These calculated values have been blurred a little, so none is exact

According to approximate HSE06, B_Si-Mn_i in diamond cubic elemental silicon has a donor ionization energy (0/+) of -0.05 eV.
According to approximate HSE06, F_O-F_O in hafnon (hafnium(IV) silicate) (remark: F_O–F_O(0) has rearranged away from the named sites; the host may rearrange around F_O–F_O(0); the host may rearrange around F_O–F_O(-2)) has a trap depth Ec − Et (2-/0) of 1.33 eV.